Estimated by a model fitted to DFT

| Compound | Functional | Remark | Work of separation [J/m²] |
|---|---|---|---|
| TiO2(110) (rutile type)–K(110) interface | ML-r2SCAN+rVV10 | this method failed a lab check: a work of adhesion's change between two substrates | 1.32 |
| aluminium diboride-type MgB2(10−11)–CuAu(101) interface | ML-r2SCAN+rVV10 | this method has passed no lab check, and failed one on pairs that react | 2.55 |
| Ag2BaSnSe4(001) (I222)/BiOF(001) (P4/nmm) | ML-r2SCAN+rVV10 | - | 0.42 |
| Bi(0001) (R-3m)/Ru7B3(10-10) (P63mc) | ML-r2SCAN+rVV10 | - | 2.09 |